Machine-learning estimates, not calculations

Task: estimate the ML-estimated r²SCAN+rVV10 result for the trigonal TiTe2 (0001)/hexagonal Mg (10-10) interface.
Answer: work of separation 0.8 J m-2

Task: estimate the ML-estimated r²SCAN+rVV10 result for the orthorhombic IrSi (011)/orthorhombic IrGe (001) interface.
Answer: work of separation 3.7 J m-2

Task: estimate the ML-estimated r²SCAN+rVV10 result for Fd-3m C(100) on F-43m ScAuSn(110).
Answer: work of separation 4.2 J m-2

Q: What does ML-estimated r²SCAN+rVV10 give for P213 CoSi(110) on P-3m1 TiSe2(0001)?
A: The work of separation is 0.7 J m-2.

Task: estimate the ML-estimated r²SCAN+rVV10 result for the hexagonal NbGe2 (10-11)/tetragonal FePt (001) interface.
Answer: work of separation 4.1 J m-2

Task: estimate the ML-estimated r²SCAN+rVV10 result for the cubic Fe (110)/TiSi2 (001) [Fddd] interface.
Answer: work of separation 4.9 J m-2

Q: What does ML-estimated r²SCAN+rVV10 give for P4/mmm TiAl(110) on P-3m1 CaZn2As2(10-11) (remark: this method failed a lab check: work of separation)?
A: The work of separation is 1.5 J m-2.

Task: estimate the ML-estimated r²SCAN+rVV10 result for the orthorhombic TaB (010)/HfO2 (010) [Pbca] interface (remark: this method failed a lab check: work of separation).
Answer: work of separation 3.2 J m-2

Q: What does ML-estimated r²SCAN+rVV10 give for the cubic Ta (100)/tetragonal TeO2 (100) interface (remark: this method failed a lab check: work of separation)?
A: The work of separation is 4.6 J m-2.

Q: What does ML-estimated r²SCAN+rVV10 give for the cubic Na (110)/tetragonal W5Si3 (110) interface?
A: The work of separation is 1.5 J m-2.

Task: estimate the ML-estimated r²SCAN+rVV10 result for the cubic Bi2Ir2O7 (100)/orthorhombic MgSiN2 (010) interface (remark: this method failed a lab check: work of separation).
Answer: work of separation 2.1 J m-2

Q: What does ML-estimated r²SCAN+rVV10 give for the cubic GaAs (111)B/tetragonal TlInSe2 (100) interface?
A: The work of separation is 0.4 J m-2.

Task: estimate the ML-estimated r²SCAN+rVV10 result for the tetragonal SnO2 (100)/orthorhombic AgCu2PS4 (110) interface.
Answer: work of separation 0.4 J m-2

Task: estimate the ML-estimated r²SCAN+rVV10 result for I4/mmm MoSi2(001) on P4/nmm BiOCl(001) (remark: this method failed a lab check: work of separation).
Answer: work of separation 0.4 J m-2

Q: What does ML-estimated r²SCAN+rVV10 give for Al (001) deposited on HfSi (210) (remark: this method has passed no lab check, and failed one on pairs that react)?
A: The work of separation is 2.3 J m-2.

Q: What does ML-estimated r²SCAN+rVV10 give for the hexagonal Os (0001)/tetragonal InGaP2 (112) [zincblende (110)] interface (remark: this method failed a lab check: work of separation)?
A: The work of separation is 3.2 J m-2.

Task: estimate the ML-estimated r²SCAN+rVV10 result for P21/c Co2Al9(101) on R-3m PdCoO2(01-12).
Answer: work of separation 2.8 J m-2

Task: estimate the ML-estimated r²SCAN+rVV10 result for the rhombohedral LiPb (10-11)/cubic TiIr3 (110) interface.
Answer: work of separation 3.1 J m-2

Q: What does ML-estimated r²SCAN+rVV10 give for the orthorhombic Cu2SnTe3 (101)/monoclinic NbTe2 (20-1) interface?
A: The work of separation is 0.4 J m-2.

Q: What does ML-estimated r²SCAN+rVV10 give for P63/mmc Ti2GaC(0001) on I4/mmm TaNi2(001)?
A: The work of separation is 4.9 J m-2.

Q: What does ML-estimated r²SCAN+rVV10 give for the tetragonal Na4OI2 (001)/tetragonal ZnSb2O6 (100) interface?
A: The work of separation is 0.6 J m-2.

Task: estimate the ML-estimated r²SCAN+rVV10 result for the cubic Ag (100)/cubic BaMoO3 (100) interface.
Answer: work of separation 1.4 J m-2

Task: estimate the ML-estimated r²SCAN+rVV10 result for the cubic YSe (100)/orthorhombic BiCuS2 (001) interface (remark: this method failed a lab check: work of separation).
Answer: work of separation 1.7 J m-2

Task: estimate the ML-estimated r²SCAN+rVV10 result for the cubic YPt3 (111)/cubic NbN (100) interface.
Answer: work of separation 2.5 J m-2